Estimates, from a fitted model

For each compound: ML-estimated band gap [eV]; ML-estimated thermal conductivity [W/(m K)]; ML-estimated dielectric constant; ML-estimated highest Raman-active frequency [cm⁻¹]
Al$_{0.4}$Mn$_{0.6}$N: 1.66 19.4 16 740
Nb$_2$CaK$_2$O$_7$: 3.60 1.81 39 830
Al1.4Fe0.6O3: 2.79 9.3 13 820
Al3.51Ga0.49Bi2O9: 3.30 4.01 15 920
EuCe$_{0.5}$Nd$_{1.5}$O$_4$: 2.33 1.91 23 570
Ta$_4$K$_2$O$_{11}$: 3.94 2.71 37 970
Nb$_4$Cs$_2$Se$_{11}$ (Pnna): 0.83 0.81 20 310
Ti$_5$Ba$_6$O$_{16}$: 3.34 2.64 130 610
CaBaSi2P4: 1.84 3.37 16 520
MnSr$_2$S$_4$ (I4$_1$/acd): 1.19 1.16 13 400
TbBaS$_4$: 2.42 1.42 12 430
Ag2CaFeCl7 (Imma): 2.28 0.73 8.0 330
RbZn$_{1.9}$Fe$_{0.1}$BBr$_2$O$_3$: 5.32 1.90 4.9 1200
Sr2Ni0.25Zn0.75TeO6: 4.03 1.97 14 760
GePSe$_3$: 1.83 2.06 14 460
La$_{1.9}$As$_{0.1}$Se$_3$: 1.79 1.03 22 210
Au$_2$Si$_2$O$_7$: 2.77 8.7 5.1 1000
BrCl$_3$: 2.70 1.06 3.7 460
Sn$_2$In$_2$S$_5$: 1.48 0.94 30 310
Mg$_3$PN: 1.61 6.7 20 540
K$_{0.5}$Rb$_{0.5}$BrO$_3$: 5.33 0.99 6.5 800
Gd$_{0.3}$Y$_{0.7}$H$_3$: 2.47 4.02 17 1600
Li0.4Na3.6HgAs2: 1.02 1.17 12 330
La$_4$CaSb$_2$S$_{10}$: 1.85 0.80 28 350